These calculated values have been blurred a little, so none is exact.

Question: For Ga substituting for Si on the film side of the interface between Si and amorphous Ti₀.₅₀Si₀.₅₀ (sample 6, site 5, coordinated by 6 Ti and 2 Si), what is the shift in the Schottky barrier for electrons in approximate HSE06+SOC? Answer: about 0.08 eV.
Checked the approximate r²SCAN (VASP, relaxed) shift in the Schottky barrier for electrons for the Sb_Si defect with 3 Ge and 1 Si in its coordination shell at site 1 in plane 2 of the Si₀.₅Ge₀.₅/a-Ti₀.₅₀(Si,Ge)0.50 junction (wide sample 1) and got about -0.23 eV.
The approximate HSE06+SOC result for the shift in the Schottky barrier for electrons of the indium dopant replacing silicon at site 1 of atomic plane 5 (coordinated by 4 Si) at the interface between silicon and amorphous Mo₀.₃₃Si₀.₆₇, sample 4 is 0.33 eV.
For C substituting for Si on the film side of the interface between Si and amorphous Ti₀.₆₂Si₀.₃₈ (sample 1, site 7, coordinated by 7 Ti and 2 Si), approximate HSE06+SOC gives the shift in the Schottky barrier for electrons as about -0.1 eV.
The short answer is that the approximate r²SCAN (VASP, unrelaxed) shift in the Schottky barrier for electrons for the Si-site antimony dopant surrounded by 4 Ti and 3 Ge within amorphous Ti₀.₆₂(Si,Ge)0.38 in contact with Si₀.₅Ge₀.₅ (site 1, sample 3) is about -0.07 eV.
Note that the approximate HSE06+SOC shift in the Schottky barrier for electrons for Se for Si in the film (site 3, with 6 Ti and 1 Si as neighbours) at a contact of amorphous Ti0.50Si0.50 on Si, wide sample 8 is 0.08 eV.
Our approximate HSE06+SOC estimate of the shift in the Schottky barrier for electrons for P for Si in plane 1 (site 1, with 2 Ti, 1 Ge and 3 Si as neighbours) at a contact of amorphous Ti0.50(Si,Ge)0.50 on Si0.5Ge0.5, sample 4 is about -0.10 eV.
For B for Si in the film (site 8, with 7 Ti, 1 Ge and 1 Si as neighbours) at a contact of amorphous Ti0.50(Si,Ge)0.50 on Si0.5Ge0.5, sample 17, the shift in the Schottky barrier for electrons at the approximate r²SCAN (VASP, relaxed) level of theory is 0.03 eV.
For reference, the approximate r²SCAN (Ansatz, on VASP's structure) shift in the Schottky barrier for electrons for arsenic incorporated on the silicon site surrounded by 1 Ti, 2 Ge and 2 Si (plane 2, site 3) in sample 2 of Si₀.₅Ge₀.₅ contacted with amorphous Ti₀.₆₂(Si,Ge)0.38 is about -0.16 eV.
Our approximate r²SCAN (VASP, relaxed) estimate of the shift in the Schottky barrier for electrons for In for Si in plane 2 (site 1, with 4 Si as neighbours) at a contact of amorphous Mo0.33Si0.67 on Si, sample 1 is 0.13 eV.
Entry for the As-for-Si substitution in layer 2 of a-Ti₀.₅₀Si₀.₅₀/Si interface sample 26 (site 2, NN: 1 Ti + 4 Si): approximate HSE06+SOC shift in the Schottky barrier for electrons = -0.1 eV.
Using approximate r²SCAN (VASP, relaxed), we find that the shift in the Schottky barrier for electrons for the P_Si defect coordinated to 3 Ge and 1 Si at site 1 in plane 3 of Si₀.₅Ge₀.₅/a-Ti₀.₅₀(Si,Ge)0.50 junction sample 7 is -0.81 eV.
Applied to the Sn-for-Si substitution in layer 2 of a-Hf₀.₅₀Si₀.₅₀/Si interface sample 3 (site 1, NN: 1 Hf + 4 Si), approximate r²SCAN (VASP, relaxed, k points: 4, spin orbit: False) gives the shift in the Schottky barrier for electrons as -0.01 eV.
The approximate r²SCAN (VASP, relaxed, force limit: 0.01, spin orbit: False) number for the shift in the Schottky barrier for electrons of the tin dopant replacing silicon at site 1 of atomic plane 3 (coordinated by 4 Si) at the interface between silicon and amorphous Ti₀.₅₀Si₀.₅₀, sample 3 is about -0.2 eV.
In the approximate r²SCAN (VASP, relaxed) description of S for Ge in plane 3 (site 3, with 3 Ge and 1 Si as neighbours) at a contact of amorphous Ti0.33(Si,Ge)0.67 on Si0.5Ge0.5, sample 4, the shift in the Schottky barrier for electrons is about -0.1 eV.
The shift in the Schottky barrier for electrons for Al for Ge in plane 1 (site 2, with 3 Ti, 2 Ge and 1 Si as neighbours) at a contact of amorphous Ti0.50(Si,Ge)0.50 on Si0.5Ge0.5, sample 10, according to approximate r²SCAN (Ansatz, unrelaxed, cells: 4, k points: 2), is -0.02 eV.
For reference, the approximate r²SCAN (VASP, relaxed) shift in the Schottky barrier for electrons for the gallium dopant replacing silicon at site 4 of atomic plane 4 (coordinated by 4 Si) at the interface between silicon and amorphous Ti₀.₅₀Si₀.₅₀, sample 14 is 0.56 eV.
